Calculated results with some random noise added

formula & space group & system & functional & result \\
\hline
BN & F-43m & C on N's site next to O on N's site & approximate HSE06 hybrid DFT & (+1/0) donor level above the valence band 0.05 eV \\
HfO2 & Pca21 & Ti on Hf's site next to interstitial O & approximate HSE06 hybrid DFT & (0/-2) transition level above the valence band 2.67 eV \\